Estimated by a model fitted to DFT

| Crystal | Symmetry | System | Functional | Remark | Result |
|---|---|---|---|---|---|
| hexagonal La2O3 | P-3m1 | Na interstitial paired with a vanadium interstitial | ML-predicted DFT-HSE06 | shallow levels aren't counted | (+/2+) level's depth below the conduction band minimum 1.35 eV |
| bixbyite In2O3 | Ia-3 | Be on In's site next to Ca on In's site | surrogate DFT-HSE06 | shallow levels aren't counted | (-/0) level's depth below the conduction band minimum 1.09 eV |
| bromellite (BeO) | - | Mo substituting for Be paired with a H interstitial | ML-predicted DFT-HSE06 | shallow levels aren't counted | (3-/2-) level's depth below the conduction band minimum 0.66 eV |
| BN | F-43m | F substituting for N paired with a vacancy on the N sublattice | ML-estimated DFT-HSE06 | shallow levels aren't counted | (2+/3+) level's depth below the conduction band minimum 3.63 eV |
| zinc-blende GaAs | F-43m | C interstitial paired with a H interstitial | estimated DFT-HSE06 | shallow levels aren't counted | (0/+) level's depth below the conduction band minimum 0.75 eV |
| baddeleyite-type HfO2 | - | Nb substituting for Hf paired with Ta substituting for Hf | estimated DFT-HSE06 | shallow levels aren't counted | (+/2+) level's depth below the conduction band minimum 2.14 eV |
| zircon-type HfSiO4 | - | Ga substituting for Hf paired with a vacancy on the Si sublattice | ML-DFT-HSE06 | shallow levels aren't counted | (2-/-) level's depth below the conduction band minimum 4.61 eV |
| anatase (TiO2) | - | Be substituting for Ti paired with N substituting for O | surrogate DFT-HSE06 | shallow levels aren't counted | (3+/5+) level's depth below the conduction band minimum 1.97 eV |
| 4H-SiC | - | vacancy on the C sublattice paired with a Mn interstitial | ML-estimated DFT-HSE06 | shallow levels aren't counted | (0/+) level's depth below the conduction band minimum 1.32 eV |
| monoclinic ZrO2 | - | C substituting for Zr paired with Re substituting for Zr | ML-DFT-HSE06 | shallow levels aren't counted | (2+/3+) level's depth below the conduction band minimum 2.84 eV |
| ZrHfO4 | Pc | Be interstitial paired with a Li interstitial, ordered alloy | estimated DFT-HSE06 | shallow levels aren't counted | (-/+) level's depth below the conduction band minimum 0.53 eV |
| θ-Al2O3 | C2/m | Ag substituting for Al paired with Se substituting for O | surrogate DFT-HSE06 | shallow levels aren't counted | (2-/-) level's depth below the conduction band minimum 3.45 eV |
| ZrSiO4 | I41/amd | S on O's site next to Sn on Si's site | ML-predicted DFT-HSE06 | shallow levels aren't counted | (2-/0) level's depth below the conduction band minimum 0.84 eV |
| cubic Y2O3 | - | Ge substituting for Y paired with In substituting for Y | estimated DFT-HSE06 | shallow levels aren't counted | (-/+) level's depth below the conduction band minimum 1.95 eV |
| diamond cubic Si | - | substitutional Ag paired with substitutional Au | ML-predicted DFT-HSE06 | shallow levels aren't counted | (2-/-) level's depth below the conduction band minimum 0.09 eV |
| rhombohedral AlLaO3 | - | Si substituting for O paired with Y substituting for Al | ML-estimated DFT-HSE06 | shallow levels aren't counted | (0/2+) level's depth below the conduction band minimum 2.7 eV |
| sinoite (Si2N2O) | - | P substituting for Si paired with a Co interstitial | ML-DFT-HSE06 | shallow levels aren't counted | (-/0) level's depth below the conduction band minimum 1.64 eV |